Estimates, from a fitted model

For each compound: ML-estimated band gap [electron volts]; ML-estimated microhardness [HV]
Cu1 Hg1 Sb1 Se3 (space group C2/c, no. 15) 0.9, 128
B3 Cu4 O10 Pr1 2.4, 779
Ba1 La4 Se7 1.9, 271
Sr₀.₉Al₀.₁O (space group Fm3̄m, no. 225) 5.5, 561
RbLiTe (space group P4/nmm) 3.0, 88
K3Ag8S6 1.3, 56
Y1.59Sb0.41Te1.7S1.3 (space group R-3m) 0.9, 201
Cr1 P1 Se4 (space group C2/m, no. 12) 1.0, 247
Rb2NaBiBr6 2.5, 57
Ag2 Cd1 Se4 Si1 2.0, 163
F9 Rb3 Sc2 9.2, 146
I4 K2 O24 S5 Zn2 3.7, 323
Cu₃Ag₀.₄Na₀.₆Sn₂O₆ 2.1, 578
Al₀.₂₉Li₁.₇₁S₂.₁ 3.0, 201
In12 Ni2 O7 P2 1.0, 515
SrTaAsO2 0.9, 729
Cd2.9In0.1As2 0.38, 175
Zn₂Te₀.₉₂S₀.₀₈Se 2.2, 151
SbH₁₂C₆Te₂Br₃ 2.3, 128
W₀.₉Mo₀.₁Se₂ 1.6, 422
As1 Cu1 Se1 Si1 1.7, 501
Ca2 Ce1 H7 Pd1 1.5, 410
EuMoN3 1.1, 1031
Cl1 La2 O4 Y1 5.2, 408